Rough figures, taken from calculations and perturbed at random.

The predicted energy at the substitutional site in the second Si atomic layer relative to the main interface site for lead occupying Ge or Si lattice sites at the interface of Si<sub>0.75</sub>Ge<sub>0.25</sub> on (001)-oriented silicon (sheet concentration of 1.69×10¹⁴ atoms/cm²) (remark: the alloy is an ordered stand-in), using approximate hybrid DFT (HSE06), is about -0.01 eV.
Approximate hybrid DFT (HSE06) predicts the metastable charge-state transition level (1+/0) referenced to the VBM for C on N's site next to C on N's site in wurtzite GaN (P63mc) to be about 0.2 eV.
For reference, the approximate DFT (r2SCAN) three-dimensional migration energy for Ca-vacancy-assisted migration of Ca-site Li in fluorite-type CaF<sub>2</sub> (Fm-3m, q = -3) (remark: The guest and the vacancy have formal charges of one sign, so they may repel, and be kept together only by the definition) is about 1.88 eV.
According to approximate r²SCAN+rVV10 with HSE06 band edges, the CBM of Al<sub>2</sub>O<sub>3</sub> relative to NdSF for C2/m Al2O3(100) on P4/nmm NdSF(001) (remark: 4f levels left out) equals 3.90 eV.
Based on approximate PBE0, the binding energy of the complex (Lu<sub>Hf</sub>′ + S<sub>O</sub><sup>×</sup> ⇌ (Lu<sub>Hf</sub>-S<sub>O</sub>)′, positive means attraction) for the (S<sub>O</sub>–Lu<sub>Hf</sub>) defect complex in m-HfO<sub>2</sub> (remark: a level of Lu_Hf–S_O may be missing) is estimated at 0.24 eV.
Applied to the (Na<sub>Zn</sub>–Ga<sub>Zn</sub>) defect complex in ZnO, approximate DFT (r2SCAN) gives the lowest energy found at a separation of 4.56 Å relative to the nearest-neighbor pair (charge state 0) as about 0.2 eV.
Using approximate hybrid DFT (HSE06), we find that the charge-state transition level (2+/1+) referenced to the VBM for the (Nb<sub>Zr</sub>–Mg<sub>Zr</sub>) defect complex in monoclinic ZrO<sub>2</sub> (P2<sub>1</sub>/c) (remark: the host may rearrange around Mg_Zr–Nb_Zr(+2); the host may rearrange around Mg_Zr–Nb_Zr(+1)) is 0.64 eV.
Property: binding energy of the complex (neutral defects, positive means attraction); system: Be on C's site next to S on C's site in C (Fd-3m); approximate hybrid DFT (HSE06) value: about 9.3 eV.
Method: approximate DFT (r2SCAN); property: energy of the highest saddle point for an impurity jump; structure: Rh-vacancy-assisted migration of Rh-site Mg in Rh; value: 0.6 eV.
Approximate hybrid DFT (HSE06) binding energy of the complex (O<sub>P</sub><sup>×</sup> + S<sub>P</sub><sup>•</sup> + e⁻ ⇌ (O<sub>P</sub>-S<sub>P</sub>)<sup>×</sup>, positive means attraction) for the (S<sub>P</sub>–O<sub>P</sub>) defect complex in InP (remark: the host may rearrange around O_P–S_P(0)): 0.43 eV.
With the approximate DFT (r2SCAN) functional, the segregation energy E<sub>seg</sub> from the Si<sub>0.5</sub>Ge<sub>0.5</sub> interior for zinc occupying Ge or Si lattice sites at the interface of Si<sub>0.5</sub>Ge<sub>0.5</sub> on (001)-oriented silicon (sheet concentration of 0.84×10¹⁴ atoms/cm²) (remark: the alloy is an ordered stand-in) works out to 0.2 eV.
Within approximate r²SCAN (VASP, on a learned potential's structure, cutoff ev: 450, mesh ang: 32), the per-defect segregation energy for the Cu Σ11(113) grain boundary with C at interstitial site 1, C substituted at the loose site and P substituted at the tight site in a 3-fold supercell comes to about -0.50 eV.
Applied to the Ru grain boundary on (10-12) with its tightly packed Ru atom replaced by S, approximate DFT (r2SCAN) gives the per-defect segregation energy as -1.76 eV.
